crystal; symmetry; theory; compression modulus [GPa]
La3Am9Mn2N20; Pnma; ML-r²SCAN; 146
orthorhombic Ti12InSn3; Pmmm; ML-r²SCAN; 110
tetragonal ScNi5Al4; P4/mmm; ML-r²SCAN; 157
Ga6TcSb2N3; P2/c; ML-r2SCAN+rVV10; 90